Learned estimates of DFT results for materials that may not exist (not calculations):

We ran ML-r²SCAN+rVV10 on BiSbCl8 [P-1] and found that its shear modulus is 6.0 GPa.

When orthorhombic Cu2Ag4Ge3Au6Se [Pmm2] is calculated with ML-r²SCAN, the shear modulus is 20.8 GPa.

We ran ML-r²SCAN+rVV10 on monoclinic CsKSb2S4 [C2] and found that its shear modulus is 7.3 GPa.

We ran ML-r²SCAN on monoclinic Cs10AgRb4Nb4SbTe20 [C2] and found that its shear modulus is 4.37 GPa.

When HfTiPbN [P-6m2] is calculated with ML-r²SCAN, the shear modulus is 64 GPa.

We ran ML-r²SCAN on tetragonal Sc2CoAuB [P4/mmm] and found that its shear modulus is 66 GPa.

We ran ML-r²SCAN on tetragonal Mg4Pd5Al [P4/mmm] and found that its shear modulus is 37.8 GPa.

We ran ML-r²SCAN+U on tetragonal Sr2MnO3Cl [P4/nmm] and found that its shear modulus is 44.5 GPa.